Machine-learning estimates, not calculations

surrogate HSE predicts that titanium diffusing interstitially in rutile tin dioxide (No. 136) (1+ charge state) has a migration barrier of 1.08 eV. ML-predicted HSE predicts that a rhenium–nitrogen defect pair (Re_In–N_i) in bixbyite indium oxide (No. 206) (remark: shallow levels aren't counted) has a transition level ε(2+/1+) measured down from the CBM of 0.39 eV.